* amorphous Sb34S22Te29Se15: ML-r2SCAN with HSE06's shift (remark: a learned potential made the glass; this method failed a lab check) predicted Tauc gap 0.98 eV
* amorphous Sb65Ga21Si14 oxide: ML-r2SCAN with HSE06's shift (remark: a learned potential made the glass; this method failed a lab check) predicted Tauc gap 3.13 eV
* amorphous indium-bismuth-selenium (42 at.% In, 9 at.% Bi and 49 at.% Se): ML-r2SCAN with HSE06's shift (remark: a learned potential made the glass; this method failed a lab check) predicted Tauc gap 0.84 eV
* a-Hf₂₃.₃Sc₆.₇Lu₅.₃O₆₄.₇: ML-r2SCAN with HSE06's shift (remark: a learned potential made the glass; this method failed a lab check) predicted Tauc gap 5.48 eV
* a-Hf₂₁.₃Si₆.₄Ti₃.₄Al₂.₇O₆₆.₂: ML-r2SCAN with HSE06's shift (remark: a learned potential made the glass; this method failed a lab check) predicted Tauc gap 4.42 eV
* a-Nb₂₀.₁Ga₁₁.₈O₆₈.₁: ML-r2SCAN with HSE06's shift (remark: a learned potential made the glass; this method failed a lab check) predicted Tauc gap 4.35 eV
* amorphous Se29Nb51S20: ML-r2SCAN with HSE06's shift (remark: a learned potential made the glass; this method failed a lab check) predicted Tauc gap 2.41 eV
* amorphous hafnium-germanium-sulfur (5 at.% Hf, 46 at.% Ge and 49 at.% S): ML-r2SCAN with HSE06's shift (remark: a learned potential made the glass; this method failed a lab check) predicted Tauc gap 1.03 eV
* a-Si₂₅.₆Al₆.₈Zr₅.₃O₄₃N₁₉.₃: ML-r2SCAN with HSE06's shift (remark: a learned potential made the glass; this method failed a lab check) predicted Tauc gap 4.14 eV
* a-Hf₂₈.₂B₆.₂O₆₅.₆: ML-r2SCAN with HSE06's shift (remark: a learned potential made the glass; this method failed a lab check) predicted Tauc gap 5.56 eV
* a-La₁₄.₃Ti₁₃.₆Ge₇.₉O₆₄.₃: ML-r2SCAN with HSE06's shift (remark: a learned potential made the glass; this method failed a lab check) predicted Tauc gap 4.57 eV
* a-Zr₁₉.₄Al₁₅.₁Ti₁.₄O₆₄.₂: ML-r2SCAN with HSE06's shift (remark: a learned potential made the glass; this method failed a lab check) predicted Tauc gap 4.79 eV